| compound | space group | functional | remark | result |
|---|---|---|---|---|
| amorphous Ti54Zn28Sn18 oxide | - | ML-r2SCAN+rVV10 | a learned potential made the glass | elastic modulus (E) 116 GPa |
| orthorhombic strontium calcium tungsten nitride Sr₂CaWN₄ | Fdd2 | ML-r2SCAN | - | electron effective mass m* 0.88 m_e |